ML estimates (not calculations):

SrLa2Al2O7 (space group I4/mmm, tetragonal), at 300 K
functional: ML-r2SCAN meta-GGA
isotopically pure lattice thermal conductivity: 7.7 W/(m K)

RhAlO3 (space group R-3c, rhombohedral), temperature: 300
functional: ML-r2SCAN meta-GGA
mean lattice thermal conductivity with one isotope of each element at 300 K by the Boltzmann equation in r2SCAN: 48 W/(m K)

ZnPo (space group F-43m), at 300 K
functional: ML-r2SCAN+rVV10
isotopically pure lattice thermal conductivity: 10.8 W/(m K)

Ba4Mn3ZrO12 (space group R-3m, rhombohedral), at 300 K
functional: ML-r2SCAN+U
isotopically pure lattice thermal conductivity: 5.5 W/(m K)

AgCuAl2Te4 (space group I-42m, tetragonal), at 300 K
functional: ML-r2SCAN+rVV10
isotopically pure lattice thermal conductivity: 3.8 W/(m K)

Ba2Hg(BO3)2 (space group C2/m, monoclinic), at 300 K
functional: ML-r2SCAN meta-GGA
isotopically pure lattice thermal conductivity: 2.01 W/(m K)

Ba4CaSnNb2O12 (space group R-3m, rhombohedral), at 300 K
functional: ML-r2SCAN meta-GGA
isotopically pure lattice thermal conductivity: 2.65 W/(m K)

olivine-type Mn2SnSe4
functional: ML-r2SCAN meta-GGA
mean lattice thermal conductivity with one isotope of each element at 300 K by the Boltzmann equation in r2SCAN: 1.25 W/(m K)

SnGeSi2 (space group I-42d), temperature: 300
functional: ML-r2SCAN meta-GGA
mean lattice thermal conductivity with one isotope of each element at 300 K by the Boltzmann equation in r2SCAN: 72 W/(m K)

CsRbWSe4 (space group P21/m, monoclinic), at 300 K
functional: ML-r2SCAN+rVV10
isotopically pure lattice thermal conductivity: 0.34 W/(m K)

Ca4Y2HfTl6Se12 (space group R-3m, rhombohedral)
functional: ML-r2SCAN+rVV10
mean lattice thermal conductivity with one isotope of each element at 300 K by the Boltzmann equation in r2SCAN: 0.98 W/(m K)

rubidium niobate (space group Cm, monoclinic), temperature: 300
functional: ML-r2SCAN meta-GGA
mean lattice thermal conductivity with one isotope of each element at 300 K by the Boltzmann equation in r2SCAN: 2.47 W/(m K)

BaSiAs2 (space group I-42d, tetragonal), temperature: 300
functional: ML-r2SCAN+rVV10
mean lattice thermal conductivity with one isotope of each element at 300 K by the Boltzmann equation in r2SCAN: 1.59 W/(m K)

InGe2SbTe6 (space group R3, rhombohedral), temperature: 300
functional: ML-r2SCAN+rVV10
mean lattice thermal conductivity with one isotope of each element at 300 K by the Boltzmann equation in r2SCAN: 1.59 W/(m K)

BeZrN2 (space group I-42d, tetragonal), at 300 K
functional: ML-r2SCAN meta-GGA
isotopically pure lattice thermal conductivity: 14.3 W/(m K)

Ba3Ta2Se8 (space group P2, monoclinic), at 300 K
functional: ML-r2SCAN+rVV10
isotopically pure lattice thermal conductivity: 0.70 W/(m K)

CuInAl4Se8 (space group P-42m, tetragonal), at 300 K
functional: ML-r2SCAN+rVV10
isotopically pure lattice thermal conductivity: 5.3 W/(m K)

scandium monosilicate (space group P-1, triclinic), at 300 K
functional: ML-r2SCAN+rVV10
isotopically pure lattice thermal conductivity: 6.8 W/(m K)

Co2BaSnS4 (space group I-4, tetragonal), at 300 K
functional: ML-r2SCAN+rVV10
isotopically pure lattice thermal conductivity: 1.01 W/(m K)

YSbSe4 (space group P-1, triclinic), at 300 K
functional: ML-r2SCAN+rVV10
isotopically pure lattice thermal conductivity: 1.39 W/(m K)

Cd2HgZn2Se5 (space group I4/mmm, tetragonal)
functional: ML-r2SCAN meta-GGA
mean lattice thermal conductivity with one isotope of each element at 300 K by the Boltzmann equation in r2SCAN: 1.10 W/(m K)

PtSO3 (space group Amm2, orthorhombic), at 300 K
functional: ML-r2SCAN+rVV10
isotopically pure lattice thermal conductivity: 9.3 W/(m K)

CuWO4 (space group I41/a), at 300 K
functional: ML-r2SCAN meta-GGA
isotopically pure lattice thermal conductivity: 5.2 W/(m K)

Li2CuTaS4 (space group P-42m, tetragonal), temperature: 300
functional: ML-r2SCAN meta-GGA
mean lattice thermal conductivity with one isotope of each element at 300 K by the Boltzmann equation in r2SCAN: 4.2 W/(m K)

Ge3Pb2S6 (space group I-42m)
functional: ML-r2SCAN meta-GGA
mean lattice thermal conductivity with one isotope of each element at 300 K by the Boltzmann equation in r2SCAN: 0.56 W/(m K)

OsSeS (space group Pm, monoclinic), at 300 K
functional: ML-r2SCAN meta-GGA
isotopically pure lattice thermal conductivity: 33 W/(m K)

CaAu2O4 (space group I41/a)
functional: ML-r2SCAN meta-GGA
mean lattice thermal conductivity with one isotope of each element at 300 K by the Boltzmann equation in r2SCAN: 12.0 W/(m K)

silver aluminum ditelluride (space group I4/mcm, tetragonal)
functional: ML-r2SCAN meta-GGA
mean lattice thermal conductivity with one isotope of each element at 300 K by the Boltzmann equation in r2SCAN: 0.94 W/(m K)

HgB4As4S (space group I-4)
functional: ML-r2SCAN+rVV10
mean lattice thermal conductivity with one isotope of each element at 300 K by the Boltzmann equation in r2SCAN: 8.7 W/(m K)

gallogermanate iodide sodalite (Na4Ga3Ge3O12I), at 300 K
functional: ML-r2SCAN meta-GGA
isotopically pure lattice thermal conductivity: 2.48 W/(m K)

CuMg2AlTe4 (space group P2221, orthorhombic), temperature: 300
functional: ML-r2SCAN meta-GGA
mean lattice thermal conductivity with one isotope of each element at 300 K by the Boltzmann equation in r2SCAN: 5.1 W/(m K)

calcium difluoride (space group P21/c, monoclinic), at 300 K
functional: ML-r2SCAN meta-GGA
isotopically pure lattice thermal conductivity: 4.1 W/(m K)